ML-r²SCAN+rVV10 gives Zn0.5Si0.29Al0.12In0.09O1.395 glass (remark: a learned potential made the glass) a formation energy E_f of -2.29 eV atom⁻¹.